Compound  Symmetry  Method  Result
Ca2ScRh3O8  P21  ML-HSE06  below-bandgap Fresnel reflectance 0.16
MgMn2BeCo6Sn  P4/mmm  ML-r2SCAN  modulus of the electron spin polarization P(E_F) 2 %